Compound; Space group; Theory; Result
Ba6AsPo2I3; C2/m, monoclinic; ML-r²SCAN+rVV10; Re(ε) at 633 nm 4
ordered ZnSe0.5S0.5; P-4m2, tetragonal; ML-r²SCAN+rVV10 and r²SCAN; maximum piezoelectric coupling k² for the thickness mode 0.0 %